Estimated by a model fitted to DFT

Q: What does surrogate r2SCAN+rVV10 give for P63/mmc V2GaC(0001) on a Fm-3m Co2MnGe(110) substrate?
A: The work of separation is 5.2 J/m².

Q: What does surrogate r2SCAN+rVV10 give for Pnma Ca2Si(100) on a Pnma Rb2ZnCl4(011) substrate?
A: The work of separation is 0.5 J/m².

Q: What does surrogate r2SCAN+rVV10 give for P-3m1 HfSe2(0001) on a R-3m RbTbS2(10-14) substrate?
A: The work of separation is 0.2 J/m².

Task: estimate the surrogate r2SCAN+rVV10 result for Fm-3m Co(111) on a Pnma Pt3Ge2(001) substrate.
Answer: work of separation 2.7 J/m²